Estimates, from a fitted model

For each compound: ML-estimated atomic volume [Å³]; ML-estimated room-temperature thermal conductivity [W/(cm K)]; ML-estimated incompressibility [GPa]; ML-estimated melting temperature T_m [K]
Re0.96Mo0.04 | 14.7 0.38 369 3278
SrH9SI5NO2 | 19.4 0.0068 13.4 539
Na6Ge2O7 | 13.8 0.033 54 1290
Rb2HgI4 | 46 0.0042 9.5 635
Li7CrC4I2O12F4 | 12.9 0.016 39.8 915
Ba3Y2Ni2PtO10 | 13.9 0.020 129 2010
RbSOF3 | 18.4 0.008 11.1 375
Ta3C10N2O12 | 17.3 0.040 37.8 923
MgH2Cl2O0.95S0.05 | 15.5 0.018 23.4 610
As2H8O14SrV2 | 10.2 0.016 55 851
Sr2Ca2Sc2SO10 | 13.4 0.017 109 2020
Pr5Ga2I9 (#2) | 38 0.0064 21.9 1109
TlZnSClF4 | 18.6 0.0073 21.9 587
Pd2Sb2H5B6S | 13.0 0.041 35.4 788
Li7Au5O6 | 12.4 0.038 71 1201
K21Tl3As12O16 | 25 0.009 23.7 921
MgV2N4 | 11.3 0.11 155 1743
Mn7N1.8C1.2 | 10.4 0.08 155 1533
LiNbS2O7 | 13.1 0.022 30.0 875
LiScSe2 | 21 0.026 47.6 1605
Ni2Hf2InTe | 18.8 0.037 124 1706
AgH10C5SIO2 | 11.8 0.011 12.1 418
Ru3H16P2N2O8 | 9.2 0.014 26.2 598
NaLiMoH2O5 (#61) | 12.3 0.018 28.1 740